Machine-learning estimates, not calculations

According to ML-estimated HSE06, a defect pair of an O interstitial and substitutional Ba on the Hf site in monoclinic HfO2 (space group P21/c) has a pairing energy (energy cost of separating the pair) for Fermi level at the host's own trapped hole's level of 0.13 eV.